According to ML-r2SCAN meta-GGA, YScCdSe2S2 (101) (space group No. 122) has an ionization potential of 5.9 eV.
At the ML-r²SCAN+rVV10 level, amorphous As18Se73S9 (at.%) (remark: a learned potential made the glass) shows a ΔE_form of 0.0 eV per atom.
According to ML-r2SCAN meta-GGA, VNi2Ir2 (010) (space group No. 12) has a surface energy σ of 2.7 J m⁻².
At the ML-r²SCAN+rVV10 level, amorphous Zr58La21Ta21 oxide (remark: a learned potential made the glass) shows a Young's modulus of 115 GPa.
At the ML-r²SCAN with HSE06 band edges level, a Ca atom occupying a Zn lattice site (Ca_Zn) in ZnY2O4 (space group No. 227) (remark: further charges may be stable) shows a charge-state transition level (1+/0) referenced to the VBM of 0.5 eV.
At the ML-r²SCAN with HSE06 band edges level, a Nb antisite on the Tm site (Nb_Tm) in Sn2TmNbO6 (space group No. 225) (under the most favorable growth conditions for the defect) (remark: further charges may be stable) shows an E_form (E_F at midgap) of 0.5 eV.
At the ML-r2SCAN meta-GGA level, the a-SiO2/a-HfO2 interface with Al–Ra oxide interlayer (cation ratio 50:50, total cation dose 3.6×10¹⁴ cm⁻²) (remark: a learned potential made the glass; this method failed a lab check; the HfO2 is largely crystalline) shows a threshold voltage shift of -0.61 V.
At the ML-r²SCAN+rVV10 level, the hexagonal V2AlC(0001)/tetragonal NiF2(110) interface (remark: this method failed a lab check) shows a work of separation (WoS) of 2.1 J m⁻².
According to ML-r2SCAN meta-GGA, Rb4RhO4 (space group R3m) has an E_form of -1.3 eV per atom.
At the ML-r²SCAN with HSE06 band edges level, the interface between YPt3 and Cd2SeTe(001) (remark: this method failed a lab check) shows an n-type barrier height of -0.1 eV.
According to ML-r2SCAN meta-GGA, InTaO4 (space group P21/c) has an average lattice thermal conductivity κ_L at 300 K without isotope scattering (Boltzmann transport equation, r2SCAN) of 8 W m-1 K-1.
At the ML-r2SCAN meta-GGA level, a neutral vacancy on the O sublattice (V_O) in InAs3O6 (space group No. 206) (under oxygen-rich conditions) shows an energy of formation of 3.2 eV.
According to ML-HSE06 hybrid DFT, MoSb2O6 (space group No. 2) has a high-frequency dielectric constant ε_∞ of 5.2.
According to ML-r2SCAN meta-GGA, spinel Ti3N4 has a static relative permittivity of 204.
According to ML-HSE06 hybrid DFT, ordered Zr0.5Ti0.5ZnAl (space group No. 122) has a predicted band gap of 0.0 eV.
According to ML-r2SCAN meta-GGA, amorphous Sc2O3–SiO2–MgO (34.2 mol% Sc2O3, 40.3 mol% SiO2, 25.5 mol% MgO) (remark: a learned potential made the glass) has an energy of formation per atom of -3.3 eV per atom.